Machine-learning estimates, not calculations

| compound | space group | case | method | remark | result |
|---|---|---|---|---|---|
| m-zirconium(IV) oxide | - | Ga–Re defect pair (GaZr–ReZr) | ML-HSE06 hybrid DFT | - | pairing energy (positive means attraction) for Ga_Zr^0 + Re_Zr^3+ → (Ga_Zr–Re_Zr)^3+ 0.36 eV |
| ferroelectric orthorhombic hafnium(IV) oxide | - | Be–Te defect pair (BeHf–TeO) | ML-HSE06 hybrid DFT | shallow levels aren't counted | (0/2+) defect level above the top of the valence band 2.19 eV |
| wurtzite aluminium nitride | - | Al–Si defect pair (AlN–SiAl) | ML-HSE06 hybrid DFT | - | pairing energy (positive means attraction) for Al_N^2+ + Si_Al^1+ → (Al_N–Si_Al)^3+ -0.32 eV |
| 4H-carborundum | P6_3mc, no. 186 | Sc–Li defect pair (Sc_Si–Li_i) | ML-estimated HSE06 hybrid DFT | - | pairing energy (positive means attraction) for Fermi energy at the valence band edge 0.65 eV |
| diamond cubic Si | Fd-3m | Al on Si's site next to Bi on Si's site | ML-HSE06 hybrid DFT | - | pairing energy (positive means attraction) for Fermi energy at the valence band edge 0.67 eV |
| monoclinic HfZrO4 (hafnium zirconate) | Pc, no. 7 | Mn–Se defect pair (MnHf–SeO), atomically ordered alloy | ML-predicted HSE06 hybrid DFT | shallow levels aren't counted | (5+/7+) defect level above the top of the valence band 0.6 eV |
| diamond-cubic carbon | - | migration of the Ag interstitial, net charge 0 | ML-HSE06 hybrid DFT | - | migration barrier 1.91 eV |
| wurtzite GaN | P63mc | Ga on N's site next to interstitial F | surrogate HSE06 hybrid DFT | shallow levels aren't counted | (0/1+) defect level above the top of the valence band 1.82 eV |
| theta-aluminum(III) oxide | C2/m, no. 12 | Zr–Li defect pair (Zr_Al–Li_i) | ML-estimated HSE06 hybrid DFT | shallow levels aren't counted | (0/1+) defect level above the top of the valence band 4.97 eV |
| α-quartz germanium(IV) oxide | P3_121, no. 152 | Cd–Te defect pair (CdGe–TeO) | ML-HSE06 hybrid DFT | shallow levels aren't counted | (1-/0) defect level below the bottom of the conduction band 2.35 eV |
| β-trisilicon tetranitride | - | migration of the C interstitial, doubly negative | ML-estimated r2SCAN meta-GGA | - | migration barrier 1.05 eV |